Estimates for ideal, clean interfaces

crystal; method; remark; work of separation W_sep [J/m2]
D03 triiron aluminide (100)/hexagonal magnesium(10-11) interface; ML-predicted r²SCAN+rVV10; -; 2.53
tetragonal titanium trialuminide (101)/rhombohedral PtTe(0001) interface; ML-predicted r²SCAN+rVV10; -; 1.6
tetragonal tin dioxide (100)/orthorhombic yttrium orthoaluminate (100) interface; ML-predicted r²SCAN+rVV10; -; 1.44
ε-Cu15Si4(100)/B2 TiTc(100) interface; ML-predicted r²SCAN+rVV10; -; 4
monoclinic niobium diarsenide (20-1)/CrB-type tantalum monoboride (010) interface; ML-predicted r²SCAN+rVV10; -; 3.84
P21212 Pd7Se4(100) on P4/nmm WO3(001); ML-predicted r²SCAN+rVV10; this method failed a lab check: work of separation; 0.65
Fd-3m YPt2(110) on P213 FeSi(110); ML-predicted r²SCAN+rVV10; this method failed a lab check: work of separation; 3.16
P63mc ZnO(0001)B on P63mc GaN(0001)A; ML-predicted r²SCAN+rVV10; -; 4.34